| formula | functional | remark | n-type barrier height [eV] |
|---|---|---|---|
| P-3m1 Ti2O(0001) on P-1 In4Sn3O12(001) | ML-r2SCAN+rVV10 with HSE06 band edges | this method failed a lab check | -0.69 |
| Cmcm YSi(001) on I41/a HfGeO4(001), fit 2 | ML-r2SCAN+rVV10 with HSE06 band edges | this method failed a lab check | 1.25 |